| Compound | Symmetry | System | Method | Remark | Result |
|---|---|---|---|---|---|
| MAX-phase Zr₂InN | - | neutral vacancy on the indium sublattice, In-rich chemical potentials | ML-r2SCAN | - | E_form 2.6 eV |
| MgMn₂Si₂ | I4/mmm, #139 | - | ML-r2SCAN | - | B0 93 GPa |
| ML SnO in contact with Rh (110) | - | - | ML-r2SCAN+rVV10 | - | rigid work of separation 2.8 J m-2 |
| ordered Mg₀.₂₅Cd₀.₇₅Se | Pmn2₁, #31 | - | ML-HSE06 | - | estimated bandgap energy 2.1 eV |
| Cu₂MgGeSe₄ | Pmn2₁, #31 | neutral vacancy on the copper sublattice, Cu-rich chemical potentials | ML-r2SCAN | - | E_form 0.3 eV |
| NaNbF6 | R-3 | interstitial H, in the growth that favours it most | ML-r2SCAN with HSE06 band edges | further charges may be stable | ΔHf (EF = E_VBM + Eg/2) 0.0 eV |
| SrPt | Cmcm, #63 | - | ML-r2SCAN | - | intraband plasma energy at the r2SCAN level 1.3 eV |
| C16H12Cl2HgN4O2 | P-1 | - | ML-r2SCAN+rVV10 | - | hole eff. mass 6 mₑ |
| AgZnGaTe₃(0 1 0) | Cm, #8 | - | an ML model of the study of adsorption in HSE06+D4 (starting from r2SCAN+rVV10's structures) | - | adsorption energy of sulfur from HSE06 with the D4 dispersion correction 0.4 eV |
| AgSnSbO5 | C2/c | - | ML-r2SCAN | - | high-frequency relative permittivity 4.2 |
| Cs₄US₅ | I4, #79 | - | ML-r2SCAN+rVV10 | - | estimated bandgap energy 1.2 eV |
| yttrium sesquioxide (Y₂O₃) | Pnma, #62 | zirconium dopant on an yttrium site | ML-HSE06 | further charges may be stable | trap level Et − Ev (0/1+) 4.2 eV |